Surrogate-model predictions for real and hypothetical materials (not simulated directly):

Compound & Space group & Method & Electron density-of-states effective mass [m0] \\
\hline
NbOsBr12F4 & Pmn21 & ML-r2SCAN+rVV10 & 10.0 \\